Surrogate-model predictions

Crystal, Functional, Remark, Result
WP2(010) (Cmc21)/LaMg(100) (Pm-3m) interface, ML-predicted r²SCAN+rVV10, -, work of separation (WoS) 3.19 J/m²
P-31c Ti3O(0001) on Pm-3m HoRh(100), ML-predicted r²SCAN+rVV10, -, work of separation (WoS) 4.61 J/m²
Nb(110) (Im-3m)/ScVO4(110) (I41/amd) interface, ML-predicted r²SCAN+rVV10, this method failed a lab check: work of separation, work of separation (WoS) 2.28 J/m²
CuSe2(010) (Pnnm)/SnS2(0001) (P-3m1) interface, ML-predicted r²SCAN+rVV10, this method failed a lab check: work of separation, work of separation (WoS) 0.25 J/m²
Sn(101) (I41/amd)/SrPd5(10-10) (P6/mmm) interface, ML-predicted r²SCAN+rVV10, -, work of separation (WoS) 3.3 J/m²
P63/mcm Zr5Si3(10-11) on C2/m TaTe2(20-1), ML-predicted r²SCAN+rVV10, -, work of separation (WoS) 1.8 J/m²
Tc(0001) (P63/mmc)/Ti3AlC2(0001) (P63/mmc) interface, ML-predicted r²SCAN+rVV10, -, work of separation (WoS) 5.07 J/m²
Hf5Te4(100) (I4/m)/V2AlC(0001) (P63/mmc) interface, ML-predicted r²SCAN+rVV10, -, work of separation (WoS) 2.13 J/m²
RuO2(100) (P42/mnm)/Co(0001) (P63/mmc) interface, ML-predicted r²SCAN+rVV10, -, work of separation (WoS) 3.06 J/m²
Pt5Se4(001) (P21/c)/Mg(0001) (P63/mmc) interface, ML-predicted r²SCAN+rVV10, -, work of separation (WoS) 1.91 J/m²
AuSn4(010) (Ccce)/Co2B(101) (I4/mcm) interface, ML-predicted r²SCAN+rVV10, -, work of separation (WoS) 2.75 J/m²
Ce(001) deposited on Li2O(110), ML-predicted r²SCAN+rVV10, this method failed a lab check: a work of adhesion's change between two substrates, interfacial cleavage energy 1.16 J/m²
MnPt(101) (P4/mmm)/SrPd2(111) (Fd-3m) interface, ML-predicted r²SCAN+rVV10, -, work of separation (WoS) 2.34 J/m²
KrF2(101) (I4/mmm)/Pr2O2S(01-11) (P-3m1) interface, ML-predicted r²SCAN+rVV10, -, work of separation (WoS) 2.42 J/m²
Ti(0001) deposited on baddeleyite-structured ZrO2(−111), ML-predicted r²SCAN+rVV10, this method failed a lab check: a work of adhesion's change between two substrates, interfacial cleavage energy 2.57 J/m²
P63/mmc Mo2GaC(0001) on Im-3m Nb(110), ML-predicted r²SCAN+rVV10, -, work of separation (WoS) 5.52 J/m²
I-42d AgInS2(110) on P3121 BeF2(01-11), ML-predicted r²SCAN+rVV10, -, work of separation (WoS) 0.63 J/m²
I4/mmm SrGa4(112) on Fd-3m Si(100), ML-predicted r²SCAN+rVV10, this method failed a lab check: work of separation, work of separation (WoS) 1.59 J/m²
InBi(001) (P4/nmm)/W2C(111) (Pbcn) interface, ML-predicted r²SCAN+rVV10, -, work of separation (WoS) 2.35 J/m²
Bi2O2Se(112) (I4/mmm)/InGaO3(0001) (P63/mmc) interface, ML-predicted r²SCAN+rVV10, -, work of separation (WoS) 0.92 J/m²
Sc(0001) deposited on YSi(111), ML-predicted r²SCAN+rVV10, "this method has passed no lab check, and failed one on pairs that react", interfacial cleavage energy 2.45 J/m²
Ti6O(0001) (P-31c)/HfSi2(010) (Cmcm) interface, ML-predicted r²SCAN+rVV10, -, work of separation (WoS) 5.23 J/m²
PtS(001) (P42/mmc)/SrTe(100) (Fm-3m) interface, ML-predicted r²SCAN+rVV10, -, work of separation (WoS) 0.39 J/m²
PrB6(111) (Pm-3m)/MoSe2(0001) (P63/mmc) interface, ML-predicted r²SCAN+rVV10, this method failed a lab check: work of separation, work of separation (WoS) 0.44 J/m²